# Predictions of a model fitted to DFT for known or invented materials

Q: What does ML-r2SCAN+rVV10 give for Cc BiScO3(010) on I-4 ZnGa2Te4(001), fit 3?
A: The interface dipole potential step ΔV is -0.5 eV.